Surrogate-model predictions

Calculations on the F–Mn complex (F_{O}–Mn_{i}) in HfZrO4 in Pc (an ordered alloy) with ML-estimated HSE (remark: shallow levels aren't counted) yield a transition level above valence band (+4/+3) of 1.97 eV.
Calculations on the Nb–Nb complex (Nb_{Zr}–Nb_{Zr}) in monoclinic ZrO2 with estimated HSE (remark: shallow levels aren't counted) yield a transition level above valence band (+2/+1) of 3.6 eV.
With ML-predicted HSE, we obtain for the Al–Cl complex (Al_{La}–Cl_{i}) in A-La2O3 (remark: shallow levels aren't counted) a transition level above valence band (0/-1) of 2.68 eV.
Calculations on the B–Fe complex (B_{Ga}–Fe_{Ga}) in β-Ga2O3 in C2/m with surrogate HSE (remark: shallow levels aren't counted) yield a transition level above valence band (+1/0) of 0.8 eV.